Please note that all values here are machine-learned estimates of the indicated method's results, not actual calculations or measurements. Some random noise has been added.

Using surrogate r2SCAN, we find that the relaxed work of separation (impurity left on the energetically preferred surface) for Co(0001) deposited over 5.3 atoms of H per square nanometre on rock salt-type BaO(001) (remark: not checked against measurements) is about 0.63 J/m2.
The surrogate r2SCAN data give the relaxed film-substrate work of separation for the Re(0001)-on-MoSi2(001) (molybdenum disilicide structure) interface carrying 7.0 atoms/nm² of Zr (remark: not checked against measurements) as 3.3 J/m².
With the surrogate r2SCAN+rVV10 functional, the interfacial work of separation (both surfaces relaxed, impurity retained by the one that binds it more strongly) for the NiAl(110)-on-N-ended ε-TaN-type TaN(11-21) interface carrying a sheet density of 1.3e15 B atoms per cm² (remark: this method has passed no lab check, and failed one on pairs that react) works out to 3.5 J/m2.
For the relaxed work of separation (cost per unit area of detaching the film, with the impurity on the more favourable face) of the Au(111)/CoSi(110) (FeSi structure) interface with 12.3 O atoms per square nanometre (remark: this method has passed no lab check, and failed one on pairs that react), surrogate r2SCAN+rVV10 yields 0.4 J/m2.
When Zn(0001) on V-ended A15-type V3Si(111) with O at 0.21 monolayer coverage between them (remark: not checked against measurements) is treated with surrogate r2SCAN, the interfacial work of separation (both surfaces relaxed, impurity retained by the one that binds it more strongly) is about 1.7 J/m2.
Turning to Mo(110) on Si-ended CoSi(111) (FeSi structure) with a sheet density of 4.0e14 O atoms per cm² where the two meet (remark: not checked against measurements), the surrogate r2SCAN relaxed film-substrate work of separation amounts to about 2.49 J/m2.
The surrogate r2SCAN+rVV10 number for the separation energy per unit area (after relaxation, impurity kept on the side that minimizes the energy) of a film of Cd(0001) on polar orthorhombic hafnia-type HfO2(110) with an amount of Al equivalent to 1 ML at the interface (remark: this method failed a lab check: a work of adhesion's change between two substrates) is 1.3 J/m².
Note that the surrogate r2SCAN work of separation (relaxed, with the impurity staying on whichever surface gives the lower energy) for the CuZn(110)/CoSi(110) (FeSi structure) interface with an amount of O equivalent to 3/4 ML (remark: not checked against measurements) is 0.6 J/m².
The entry for LiF(110) (rock salt structure) covered first with 5.1e14 atoms/cm² of Mn and then with Mg(0001) (remark: not checked against measurements) records the surrogate r2SCAN interfacial work of separation (both surfaces relaxed, impurity retained by the one that binds it more strongly) as 0.83 J/m2.
Surrogate r2SCAN puts the work of separation (relaxed separated slabs minus the joined interface, per unit area, with the impurity on its preferred side) for a layer of Ir(111) on a substrate of CeO2(111) (fluorite structure) with 3.4 B atoms per square nanometre sandwiched between them (remark: not checked against measurements) at about 1.9 J/m2.
Using surrogate r2SCAN+rVV10, we find that the relaxed separation energy per unit area for Pt(111) bonded to Ta3N5(110) (pseudobrookite structure) with F at a coverage of 0.56 ML in between (remark: this method failed its lab check) is 1.1 J/m².
According to surrogate r2SCAN+rVV10, the relaxed work of adhesion for the interface between Ag(111) and Zr-ended orthorhombic perovskite-type CaZrO3(010) containing C at 3.1 atoms per nm² (remark: this method failed a lab check: a work of adhesion's change between two substrates) equals 1.4 J/m².
Within surrogate r2SCAN+rVV10, the relaxed work of separation for rutile-type TiO2(110) coated with Ru(0001), with 2.6e14 atoms/cm² of S at the boundary (remark: this method failed a lab check: a work of adhesion's change between two substrates) comes to 0.5 J/m2.
If you need the impurity-modified work of separation for Zn(0001) on Ti-ended Ti2AlC(0001) (211 MAX structure) with 0.56 ML of Cl trapped beneath the film (remark: this method has passed no lab check, and failed one on pairs that react), surrogate r2SCAN+rVV10 gives about 0.6 J/m2.
In the surrogate r2SCAN description of a film of Al(111) on HfSi2(101) (C49 structure) with 11.4 atoms of N per square nanometre at the interface (remark: not checked against measurements), the relaxed work of adhesion is 0.7 J/m2.
The value we adopt for the surrogate r2SCAN work of separation after relaxation of Au(111)/SnO2(110) (rutile structure) with an amount of H equivalent to 0.25 ML between film and substrate (remark: not checked against measurements) is 0.16 J/m2.
The entry for baddeleyite-type ZrO2(001) coated with Co(0001), with F at a coverage of 1/2 ML at the boundary (remark: this method failed a lab check: a work of adhesion's change between two substrates) records the surrogate r2SCAN+rVV10 relaxed separation work as about 1.3 J/m².
